Surrogate-model predictions

formula; theory; remark; work of separation [J/m²]
cubic PrH2(111) with a cubic Au(110) overlayer; surrogate r2SCAN+rVV10; -; 2.12
cubic ZnS(110) with a cubic LaMg(111) overlayer; surrogate r2SCAN+rVV10; this method failed a lab check: work of separation; 1.53
cubic ZnAl2O4(100) with an orthorhombic Cs2Se3(010) overlayer; surrogate r2SCAN+rVV10; -; 0.9
cubic ZrW2(100) with an orthorhombic SrRuO3(010) overlayer; surrogate r2SCAN+rVV10; -; 5.59
cubic CoAl(110) with a hexagonal Ni3N(11-21) overlayer; surrogate r2SCAN+rVV10; -; 3.84
cubic PrHg(111) with a tetragonal Mo5Ge3(101) overlayer; surrogate r2SCAN+rVV10; -; 2.69
tetragonal GeO2(100) with a cubic NdSe(100) overlayer; surrogate r2SCAN+rVV10; this method failed a lab check: work of separation; 1.67
cubic ZrO2(110) with a trigonal AlPO4(10-10) overlayer; surrogate r2SCAN+rVV10; -; 1.28
cubic ThO2(111) with a tetragonal Ti2N(110) overlayer; surrogate r2SCAN+rVV10; this method failed a lab check: work of separation; 1.96
orthorhombic Sr2SnS4(100) with a cubic Li2Se(110) overlayer; surrogate r2SCAN+rVV10; -; 0.63
cubic ZnSe(110) with a trigonal BaMg2Bi2(10-11) overlayer; surrogate r2SCAN+rVV10; -; 0.48
Ir(001)/Ta2C(01−11) (anti-CdI2 type) stack; surrogate r2SCAN+rVV10; this method has passed no lab check, and failed one on pairs that react; 5.4
trigonal Ag2BaS2(0001) with a cubic Mo(111) overlayer; surrogate r2SCAN+rVV10; this method failed a lab check: work of separation; 2.6
tetragonal NbAs(001) with a tetragonal Mo2B(001) overlayer; surrogate r2SCAN+rVV10; -; 5.08
P63/mmc Cr2AlC(0001) on P-3m1 Ag2BaS2(0001); surrogate r2SCAN+rVV10; this method failed a lab check: work of separation; 1.88
P-3m1 BaMg2As2(10-11) on Pnma K2SO4(001); surrogate r2SCAN+rVV10; -; 0.43